At the ML-r²SCAN+rVV10 level, bilayer CaMgP2Se6 (remark: this method failed a lab check) shows a work of adhesion of 0.222 J/m².
According to ML-r²SCAN+rVV10, bilayer SrAsSe3 (remark: this method failed a lab check) has a work of adhesion of 0.272 J/m².
At the ML-r²SCAN+rVV10 level, bilayer MnCI (remark: this method failed a lab check) shows a work of adhesion of 0.275 J/m².
According to ML-r²SCAN+rVV10, bilayer Pb5S2I6 (remark: this method failed a lab check) has a work of adhesion of 0.220 J/m².
According to ML-r²SCAN+rVV10, bilayer GeP2S6 (remark: this method failed a lab check) has a work of adhesion of 0.259 J/m².
At the ML-r²SCAN+rVV10 level, bilayer ScO(OH)2 (remark: this method failed a lab check) shows a work of adhesion of 0.750 J/m².
According to ML-r²SCAN+rVV10, bilayer CdPSe3 (remark: this method failed a lab check) has a work of adhesion of 0.249 J/m².
At the ML-r²SCAN+rVV10 level, bilayer Cd(OH)2 (remark: this method failed a lab check) shows a work of adhesion of 0.549 J/m².
At the ML-r²SCAN+rVV10 level, bilayer SrSb2S6 (remark: this method failed a lab check) shows a work of adhesion of 0.322 J/m².
According to ML-r²SCAN+rVV10, bilayer TiZrSe4 (remark: this method failed a lab check) has a work of adhesion of 0.308 J/m².
At the ML-r²SCAN+rVV10 level, bilayer As2Te2S (remark: this method failed a lab check) shows a work of adhesion of 0.326 J/m².
At the ML-r²SCAN+rVV10 level, bilayer Nb2S (remark: this method failed a lab check) shows a work of adhesion of 0.554 J/m².
At the ML-r²SCAN+rVV10 level, bilayer GeBr2 (remark: this method failed a lab check) shows a work of adhesion of 0.206 J/m².
At the ML-r²SCAN+rVV10 level, bilayer GaSiTe (remark: this method failed a lab check) shows a work of adhesion of 0.255 J/m².
According to ML-r²SCAN+rVV10, bilayer YCBr (remark: this method failed a lab check) has a work of adhesion of 0.226 J/m².
At the ML-r²SCAN+rVV10 level, bilayer WS2 (remark: this method failed a lab check) shows a work of adhesion of 0.344 J/m².
At the ML-r²SCAN+rVV10 level, bilayer NbRuTe4 (remark: this method failed a lab check) shows a work of adhesion of 0.372 J/m².
According to ML-r²SCAN+rVV10, bilayer LuOBr (remark: this method failed a lab check) has a work of adhesion of 0.272 J/m².
According to ML-r²SCAN+rVV10, bilayer CrO(OH)2 (remark: this method failed a lab check) has a work of adhesion of 0.870 J/m².
According to ML-r²SCAN+rVV10, bilayer VCl3 (remark: this method failed a lab check) has a work of adhesion of 0.199 J/m².
According to ML-r²SCAN+rVV10, bilayer ScPS4 (remark: this method failed a lab check) has a work of adhesion of 0.229 J/m².
At the ML-r²SCAN+rVV10 level, bilayer NiC4N2F8O4 (remark: this method failed a lab check) shows a work of adhesion of 0.182 J/m².
At the ML-r²SCAN+rVV10 level, bilayer TaCl4I (remark: this method failed a lab check) shows a work of adhesion of 0.186 J/m².
At the ML-r²SCAN+rVV10 level, bilayer SnAs (remark: this method failed a lab check) shows a work of adhesion of 0.356 J/m².
At the ML-r²SCAN+rVV10 level, bilayer Os2TiS6 (remark: this method failed a lab check) shows a work of adhesion of 0.368 J/m².
According to ML-r²SCAN+rVV10, bilayer RuOCl2 (remark: this method failed a lab check) has a work of adhesion of 0.270 J/m².
At the ML-r²SCAN+rVV10 level, bilayer CuInP2Te6 (remark: this method failed a lab check) shows a work of adhesion of 0.296 J/m².
At the ML-r²SCAN+rVV10 level, bilayer TiZrTe4 (remark: this method failed a lab check) shows a work of adhesion of 0.342 J/m².
According to ML-r²SCAN+rVV10, bilayer YOCl (remark: this method failed a lab check) has a work of adhesion of 0.266 J/m².
According to ML-r²SCAN+rVV10, bilayer PbNb2Te2S2 (remark: this method failed a lab check) has a work of adhesion of 0.359 J/m².
At the ML-r²SCAN+rVV10 level, bilayer VF4 (remark: this method failed a lab check) shows a work of adhesion of 0.268 J/m².
According to ML-r²SCAN+rVV10, bilayer Pd2PS2 (remark: this method failed a lab check) has a work of adhesion of 0.429 J/m².